Surrogate-model predictions

Formula, Space group, System, Method, Remark, Result
ordered Hf0.5Zr0.5O2, Pc, "defect pair of a vacant Hf site and interstitial Fe, atomically ordered alloy", ML-estimated HSE, shallow levels aren't counted, (0/-1) CTL above the VBM 1.67 eV
beta-Ga2O3, -, defect pair of Ga-site Ca and interstitial Cr, ML-predicted HSE, shallow levels aren't counted, (+3/+2) CTL below the CBM 3.96 eV
tetragonal GeO2, -, defect pair of Ge-site C and Ge-site Hf, ML-HSE, shallow levels aren't counted, (+1/0) CTL above the VBM 0.4 eV
beta-Si3N4, -, defect pair of Si-site Sn and Si-site Sr, surrogate HSE, shallow levels aren't counted, (0/-1) CTL above the VBM 1.75 eV
m-ZrO2, -, defect pair of O-site F and interstitial Cu, estimated HSE, -, pairing energy (> 0 is attractive) for (F_O–Cu_i)⁻² from F_O⁰ + Cu_i⁻¹ + e⁻ 0.5 eV
C, Fd-3m, O on C's site next to interstitial C, estimated HSE, -, pairing energy (> 0 is attractive) for (O_C–C_i)⁻¹ from O_C⁻¹ + C_i⁰ 5.74 eV
Ge, -, defect pair of an Ag substitutional and interstitial Li, ML-HSE, -, pairing energy (> 0 is attractive) for (Ag_Ge–Li_i)⁰ from Ag_Ge⁻¹ + Li_i⁺¹ 0.6 eV
θ-Al2O3, C2/m, defect pair of Al-site Cu and interstitial Na, surrogate HSE, shallow levels aren't counted, (0/-1) CTL below the CBM 3.58 eV
ferroelectric orthorhombic HfO2, -, defect pair of Hf-site Ta and Hf-site Ti, ML-HSE, shallow levels aren't counted, (+2/+1) CTL above the VBM 0.38 eV
ZnO, P63mc, "Ge migration by the vacancy mechanism, wurtzite, on Zn's site, paired with a vacancy of Zn, charge 0", estimated HSE, -, migration barrier 1.69 eV
zinc-blende SiGe, F-43m, "P on Si's site next to interstitial Mn, an ordered alloy", ML-HSE, -, "pairing energy (> 0 is attractive) for p-type limit, E_F = E_v -0.45 eV"
hafnon (HfSiO4), -, defect pair of Hf-site Sr and Si-site Ta, estimated HSE, shallow levels aren't counted, (-1/-2) CTL above the VBM 6.18 eV